{"formula": "Ti4N3O", "sg": "P63/mmc, no. 194", "xc": "ML-DFT-r2SCAN", "transverse elastic wave velocity v_t [km s⁻¹]": 5.6}
{"formula": "Cu2HfGe", "sg": "Cmcm", "xc": "ML-DFT-r2SCAN", "transverse elastic wave velocity v_t [km s⁻¹]": 2.5}
{"formula": "GaNbAu6", "sg": "P312", "xc": "ML-DFT-r2SCAN", "transverse elastic wave velocity v_t [km s⁻¹]": 1.3}
{"formula": "Nd2Mn17FeCo", "sg": "Pbcm, no. 57", "xc": "ML-DFT-r2SCAN", "transverse elastic wave velocity v_t [km s⁻¹]": 2.9}